Estimates for ideal, clean interfaces

With surrogate r²SCAN+rVV10, we obtain for the trigonal SiO$_{2}$(10$\bar{1}$0)/orthorhombic BaSiN$_{2}$(010) interface an interfacial work of separation of 1.15 J/m^2.
Calculations on the orthorhombic GeS(100)/orthorhombic P(010) interface with surrogate r²SCAN+rVV10 yield an interfacial work of separation of 0.4 J/m^2.
Calculations on the hexagonal Ba$_{4}$Ta$_{2}$O$_{9}$(10$\bar{1}$0)/orthorhombic RbO(001) interface with surrogate r²SCAN+rVV10 yield an interfacial work of separation of 0.54 J/m^2.
With surrogate r²SCAN+rVV10, we obtain for P6/mmm YCu5(10-10) on Pm-3m TaIr3(100) an interfacial work of separation of 4.44 J/m^2.
Calculations on P63/mmc Pm(0001) on P-62m Pd2Si(10-10) with surrogate r²SCAN+rVV10 yield an interfacial work of separation of 3.59 J/m^2.
Calculations on the cubic TiRe(111)/cubic GaP(111)B interface with surrogate r²SCAN+rVV10 (remark: this method failed a lab check: work of separation) yield an interfacial work of separation of 4.35 J/m^2.
With surrogate r²SCAN+rVV10, we obtain for Fm-3m Au(110) on Fd-3m ZnCr2O4(100) (remark: this method failed a lab check: work of separation) an interfacial work of separation of 1.38 J/m^2.
With surrogate r²SCAN+rVV10, we obtain for the cubic NbC(100)/W(100) [Pm$\bar{3}$n] interface an interfacial work of separation of 4.19 J/m^2.
Calculations on P63/mmc Hf(0001) on P42/m La2Pd2O5(100) with surrogate r²SCAN+rVV10 (remark: this method failed a lab check: work of separation) yield an interfacial work of separation of 4.7 J/m^2.
With surrogate r²SCAN+rVV10, we obtain for Pm-3m NbIr3(100) on P-31m SrSb2O6(10-12) (remark: this method failed a lab check: work of separation) an interfacial work of separation of 2.95 J/m^2.
With surrogate r²SCAN+rVV10, we obtain for the trigonal Ta$_{2}$C(10$\bar{1}$0)/trigonal SrMg$_{2}$Bi$_{2}$(10$\bar{1}$1) interface (remark: this method failed a lab check: work of separation) an interfacial work of separation of 2.13 J/m^2.
With surrogate r²SCAN+rVV10, we obtain for Pm-3n V3Sb(100) on P2/c ZnWO4(010) (remark: this method failed a lab check: work of separation) an interfacial work of separation of 1.94 J/m^2.
Calculations on the orthorhombic Ir$_{2}$Si(001)/cubic Nb$_{3}$Au(100) interface with surrogate r²SCAN+rVV10 yield an interfacial work of separation of 4.66 J/m^2.
Calculations on the trigonal Ge$_{2}$As$_{2}$Te$_{5}$(0001)/cubic BeS(110) interface with surrogate r²SCAN+rVV10 yield an interfacial work of separation of 0.27 J/m^2.
Calculations on P4/mmm MnPt(001) on Fm-3m Au(111) with surrogate r²SCAN+rVV10 yield an interfacial work of separation of 3.35 J/m^2.
Calculations on Fm-3m CaSe(100) on P21/c Bi2O3(010) with surrogate r²SCAN+rVV10 yield an interfacial work of separation of 0.43 J/m^2.